{"formula": "ZnSi2PN5", "sg": "No. 36", "case": "vacancy on the N sublattice (V_N)", "xc": "ML-r2SCAN with HSE06 band edges", "remark": "further charges may be stable", "(0/-1) acceptor level above the valence band [eV]": 3.0}
{"formula": "MoSe2", "sg": "No. 194", "case": "Gd substituting for Mo (Gd_Mo)", "xc": "ML-r2SCAN+rVV10 with HSE06 band edges", "remark": "further charges may be stable; 4f levels left out", "(0/-1) acceptor level above the valence band [eV]": 0.3}
{"formula": "HgLa2O4", "sg": "No. 12", "case": "vacancy on the La sublattice (V_La)", "xc": "ML-r2SCAN with HSE06 band edges", "remark": "further charges may be stable", "(0/-1) acceptor level above the valence band [eV]": 1.3}
{"formula": "Sn3GeO5", "sg": "No. 4", "case": "vacancy on the Ge sublattice (V_Ge)", "xc": "ML-r2SCAN with HSE06 band edges", "remark": "further charges may be stable", "(0/-1) acceptor level above the valence band [eV]": 0.3}
{"formula": "LiAsF6", "sg": "No. 148", "case": "C substituting for As (C_As)", "xc": "ML-r2SCAN with HSE06 band edges", "remark": "further charges may be stable", "(0/-1) acceptor level above the valence band [eV]": 4.2}
{"formula": "YB3O6", "sg": "No. 72", "case": "Si substituting for B (Si_B)", "xc": "ML-r2SCAN with HSE06 band edges", "remark": "further charges may be stable", "(0/-1) acceptor level above the valence band [eV]": 4.7}
{"formula": "CaAl2O7B2", "sg": "No. 167", "case": "Si substituting for B (Si_B)", "xc": "ML-r2SCAN with HSE06 band edges", "remark": "further charges may be stable", "(0/-1) acceptor level above the valence band [eV]": 4.7}
{"formula": "Mn2Mg11Y3As3O13", "sg": "No. 81", "case": "As on the O site (As_O)", "xc": "ML-r2SCAN with HSE06 band edges", "remark": "further charges may be stable", "(0/-1) acceptor level above the valence band [eV]": 0.7}
{"formula": "BiSbTe3", "sg": "No. 10", "case": "Au substituting for Bi (Au_Bi)", "xc": "ML-r2SCAN+rVV10 with HSE06 band edges", "remark": "further charges may be stable", "(0/-1) acceptor level above the valence band [eV]": 0.1}
{"formula": "Al6TaNbSe8", "sg": "F-43m", "case": "Ta vacancy", "xc": "ML-r2SCAN with HSE06 band edges", "remark": "further charges may be stable", "(0/-1) acceptor level above the valence band [eV]": 0.9}
{"formula": "CdCr2ZnSc2S8", "sg": "No. 2", "case": "Fe substituting for Zn (Fe_Zn)", "xc": "ML-r2SCAN+rVV10 with HSE06 band edges", "remark": "further charges may be stable", "(0/-1) acceptor level above the valence band [eV]": 1.9}
{"formula": "Cu2Ba3O5", "sg": "No. 59", "case": "O on the Cu site (O_Cu)", "xc": "ML-r2SCAN with HSE06 band edges", "remark": "further charges may be stable", "(0/-1) acceptor level above the valence band [eV]": 1.1}